- Ca₅Y₃Pd₃Ti₅O₂₄ (P1): ML-r2SCAN+U shifted to the HSE06 gap coefficient of direct absorption for 589 nm light 6 per μm
- Na₆MoP₄ (P6₃mc): ML-r2SCAN+rVV10 shifted to the HSE06 gap coefficient of direct absorption for 589 nm light 19 per μm
- NaK₂RbCl₄ (P2/m): ML-r2SCAN+rVV10 shifted to the HSE06 gap coefficient of direct absorption for 589 nm light 0 per μm
- CoNb3(AsO4)6 (P1): ML-r2SCAN+U shifted to the HSE06 gap coefficient of direct absorption for 589 nm light 0 per μm
- FrCs₂VSe₄ (I-42m): ML-r2SCAN+rVV10 shifted to the HSE06 gap coefficient of direct absorption for 589 nm light 0 per μm
- Rb₂(H₆WO₆)(SO₄) (P2₁/c): ML-r2SCAN shifted to the HSE06 gap coefficient of direct absorption for 589 nm light 0 per μm
- Ra₂BrF₈ (C2/m): ML-r2SCAN shifted to the HSE06 gap coefficient of direct absorption for 589 nm light 0 per μm
- C₂₂H₁₈F₄O₄ (P-1): ML-r2SCAN+rVV10 shifted to the HSE06 gap coefficient of direct absorption for 589 nm light 0 per μm
- Ba5GeO4Cl6 (C2/c): ML-r2SCAN+rVV10 shifted to the HSE06 gap coefficient of direct absorption for 589 nm light 0 per μm
- AgRhO2 (P2/c): ML-r2SCAN+U shifted to the HSE06 gap coefficient of direct absorption for 589 nm light 0 per μm
- Mn₂AgUO₆ (P1): ML-r2SCAN shifted to the HSE06 gap coefficient of direct absorption for 589 nm light 8 per μm
- FrRb(BH₄)₂ (R-3m): ML-r2SCAN shifted to the HSE06 gap coefficient of direct absorption for 589 nm light 0 per μm
- CuMnFe(PO₄)₃ (Pm): ML-r2SCAN+U shifted to the HSE06 gap coefficient of direct absorption for 589 nm light 0 per μm
- LiCeCl₅ (P4/mmm): ML-r2SCAN+rVV10 shifted to the HSE06 gap coefficient of direct absorption for 589 nm light 0 per μm
- Sr₂AgF₆ (Cmce): ML-r2SCAN shifted to the HSE06 gap coefficient of direct absorption for 589 nm light 0 per μm
- HgAu₂Se₂ (C2/m): ML-r2SCAN+rVV10 shifted to the HSE06 gap coefficient of direct absorption for 589 nm light 1 per μm
- C₄H₁₆Br₂CuN₄O₈ (P-1): ML-r2SCAN+rVV10 shifted to the HSE06 gap coefficient of direct absorption for 589 nm light 0 per μm
- SrGeMgF6 (P42nm): ML-r2SCAN+U shifted to the HSE06 gap coefficient of direct absorption for 589 nm light 0 per μm
- MnHfO₄ (C2/m): ML-r2SCAN+rVV10 shifted to the HSE06 gap coefficient of direct absorption for 589 nm light 0 per μm
- TlBr₃Cl (Pmma): ML-r2SCAN+rVV10 shifted to the HSE06 gap coefficient of direct absorption for 589 nm light 1 per μm
- C4H11Cl2N (Pnma): ML-r2SCAN+rVV10 shifted to the HSE06 gap coefficient of direct absorption for 589 nm light 0 per μm
- BaCa₃Ge₂ (Pmc2₁): ML-r2SCAN shifted to the HSE06 gap coefficient of direct absorption for 589 nm light 51 per μm
- Cs₃SiS₃ (C2/m): ML-r2SCAN+rVV10 shifted to the HSE06 gap coefficient of direct absorption for 589 nm light 0 per μm
- K6AsPS8 (Cc): ML-r2SCAN+rVV10 shifted to the HSE06 gap coefficient of direct absorption for 589 nm light 0 per μm